Estimated by a model fitted to DFT

crystal, space group, case, functional, remark, result
monoclinic hafnia, -, In_Hf–V_Hf complex, ML-estimated DFT-HSE06, -, binding energy (positive if they attract) (between neutral defects) 0.8 eV
alpha-aluminum oxide, "R3̄c, #167", As_O–Oᵢ complex, ML-DFT-HSE06, -, binding energy (positive if they attract) (As_O(-1) + O_i(0) → As_O–O_i(-1)) 1.47 eV
2H-aluminum nitride, -, V_Al–V_Al complex, ML-DFT-HSE06, -, binding energy (positive if they attract) (v_Al(0) + v_Al(+1) → v_Al–v_Al(+1)) 0.83 eV
zinc-blende Si₀.₅Ge₀.₅, "F4̄3m, #216", "Bi_Ge–Ga_Si complex, ordered alloy", ML-estimated DFT-HSE06, -, binding energy (positive if they attract) (Fermi level at mid-gap) 0.47 eV
monoclinic zirconium dioxide, -, Sr_Zr–Crᵢ complex, estimated DFT-HSE06, -, binding energy (positive if they attract) (Fermi level at mid-gap) 1.25 eV
CaF2, Fm-3m, "S migration by the vacancy mechanism, fluorite-type, on F's site, paired with a vacancy of F, charge 0", surrogate DFT-r2SCAN, -, migration barrier 1.55 eV
2H-WS2, P63/mmc, Li on W's site next to interstitial Cl, ML-predicted DFT-HSE06, -, binding energy (positive if they attract) (Fermi level at the valence band's top) 1.88 eV
zinc-blende GaP, F-43m, In on Ga's site next to N on P's site, estimated DFT-HSE06, -, binding energy (positive if they attract) (In_Ga(0) + N_P(0) → In_Ga–N_P(0)) 0.25 eV
3C-SiC, F-43m, Be on Si's site next to interstitial H, ML-estimated DFT-HSE06, shallow levels aren't counted, transition level above valence band (0/-1) 0.45 eV
diamond-cubic carbon, -, "vacancy-mediated Sr diffusion on the C sublattice, net charge 0", ML-predicted DFT-r2SCAN, -, migration barrier 9.28 eV
monoclinic gallium(III) oxide, -, Mo_Ga–Naᵢ complex, estimated DFT-HSE06, shallow levels aren't counted, transition level above valence band (+4/+3) 1.01 eV
alpha-quartz germania, -, Ti_Ge–Hᵢ complex, surrogate DFT-HSE06, -, binding energy (positive if they attract) (Ti_Ge(0) + H_i(-1) → Ti_Ge–H_i(-1)) 0.59 eV
HfZrO4, Pc, "C on O's site next to P on Zr's site, an ordered alloy", surrogate DFT-HSE06, -, binding energy (positive if they attract) (C_O(+4) + P_Zr(+1) → C_O–P_Zr(+5)) 2.11 eV
zircon-type hafnium orthosilicate, -, Al_Hf–Mo_Hf complex, ML-predicted DFT-HSE06, -, binding energy (positive if they attract) (Al_Hf(-1) + Mo_Hf(+1) → Al_Hf–Mo_Hf(0)) 0.39 eV
zinc-blende AlAs, F-43m, Ga on As's site next to Re on Al's site, ML-predicted DFT-HSE06, -, binding energy (positive if they attract) (Ga_As(-1) + Re_Al(0) → Ga_As–Re_Al(-1)) 1.08 eV
diamond cubic silicon, -, Ga_Si–P_Si complex, ML-estimated DFT-HSE06, -, binding energy (positive if they attract) (between neutral defects) 1.93 eV
zircon (ZrSiO₄), -, P_O–Sn_Zr complex, estimated DFT-HSE06, -, binding energy (positive if they attract) (between neutral defects) 0.68 eV
low quartz (silicon dioxide), -, Fᵢ–Oᵢ complex, ML-estimated DFT-HSE06, -, binding energy (positive if they attract) (F_i(0) + O_i(+1) → F_i–O_i(+1)) 1.4 eV
wurtzite gallium(III) nitride, -, Nb_Ga–P_N complex, ML-predicted DFT-HSE06, -, binding energy (positive if they attract) (Nb_Ga(+2) + P_N(0) → Nb_Ga–P_N(+2)) 0.14 eV
fluorite-type cobalt disilicide, -, vacancy-mediated Hf diffusion on the Si sublattice, estimated DFT-r2SCAN, -, migration barrier 2.21 eV
anatase titania, "I4₁/amd, #141", Be_Ti–Hf_Ti complex, ML-predicted DFT-HSE06, -, binding energy (positive if they attract) (Fermi level at the conduction band's bottom) 0.08 eV
fluorite-type nickel disilicide, -, vacancy-mediated Ru diffusion on the Si sublattice, estimated DFT-r2SCAN, -, migration barrier 2.05 eV
bixbyite indium(III) oxide, "Ia3̄, #206", Ga substituting for In paired with vanadium in an interstitial position, ML-estimated DFT-HSE06, shallow levels aren't counted, transition level above valence band (+2/+1) 2.36 eV
wurtzite zinc(II) oxide, "P6₃mc, #186", Mn_Zn–Naᵢ complex, ML-estimated DFT-HSE06, shallow levels aren't counted, transition level below conduction band (+2/+1) 2.1 eV
diamond-cubic germanium, -, Oᵢ–Oᵢ complex, ML-DFT-HSE06, -, binding energy (positive if they attract) (Fermi level at mid-gap) 0.6 eV
zinc-blende gallium(III) arsenide, "F4̄3m, #216", As_Ga–Hf_Ga complex, ML-DFT-HSE06, -, binding energy (positive if they attract) (As_Ga(+2) + Hf_Ga(+1) → As_Ga–Hf_Ga(+3)) -0.55 eV
c-boron nitride, -, C_B–Cd_B complex, ML-DFT-HSE06, shallow levels aren't counted, transition level above valence band (+1/0) 0.58 eV
orthorhombic disilicon dinitride oxide, "Cmc2₁, #36", C_O–Nb_Si complex, surrogate DFT-HSE06, shallow levels aren't counted, transition level above valence band (-2/-3) 6.05 eV
zinc-blende ZnSe, -, "vacancy-mediated As diffusion on the Se sublattice, net charge 0", ML-predicted DFT-r2SCAN, -, migration barrier 1.93 eV
2H-WSe2, P63/mmc, Be on W's site next to Zr on W's site, ML-DFT-HSE06, -, binding energy (positive if they attract) (Be_W(-1) + Zr_W(-2) → Be_W–Zr_W(-3)) -0.18 eV
cubic Sc2O3, Ia-3, vacancy of O next to interstitial Be, ML-predicted DFT-HSE06, -, binding energy (positive if they attract) (v_O(+2) + Be_i(+2) → v_O–Be_i(+4)) -0.93 eV
bixbyite yttria, -, Ga_O–Kᵢ complex, ML-predicted DFT-HSE06, -, binding energy (positive if they attract) (Ga_O(-1) + K_i(-1) → Ga_O–K_i(-2)) 0.48 eV